crystal  symmetry  method  result
monoclinic BaIrO4  Pm, #6  ML-r²SCAN  valence-band hole effective mass 5.1 m_0
triclinic LiWI6  P1, #1  ML-r²SCAN+U+rVV10  valence-band hole effective mass 1.57 m_0
Rb6Br2Cl3F  C2/m  ML-r²SCAN+rVV10  valence-band hole effective mass 6.3 m_0
CaNbF7  P21/m  ML-r²SCAN  valence-band hole effective mass 6.6 m_0
monoclinic TiMnNi4O8  C2/m, #12  ML-r²SCAN+U  valence-band hole effective mass 2.53 m_0
triclinic Lu5Cl2F5  P-1, #2  ML-r²SCAN  valence-band hole effective mass 3.10 m_0
CuCa2GaS4  I-42m  ML-r²SCAN  valence-band hole effective mass 2.23 m_0
rhombohedral PaHSe2  R3m, #160  ML-r²SCAN+rVV10  valence-band hole effective mass 1.15 m_0
CsNaMnBr4  P21/m  ML-r²SCAN+U+rVV10  valence-band hole effective mass 2.15 m_0
hexagonal Mg(SeH)Cl  P63mc, #186  ML-r²SCAN+rVV10  valence-band hole effective mass 1.47 m_0
Ba2PdTiO6  I4/m  ML-r²SCAN  valence-band hole effective mass 3.15 m_0
monoclinic CaPdGeO5  C2/c, #15  ML-r²SCAN  valence-band hole effective mass 2.03 m_0
rhombohedral NaZn3AlS5  R-3m, #166  ML-HSE06 with spin-orbit coupling where it matters, averaged at 300 K, over all directions  avg. m_h* at the HSE06 level 1.16 m_0
Li4SnO4  Cmcm  ML-r²SCAN  valence-band hole effective mass 3.4 m_0
orthorhombic RbV2O4(AsO3)3  Ima2, #46  ML-r²SCAN  valence-band hole effective mass 5.6 m_0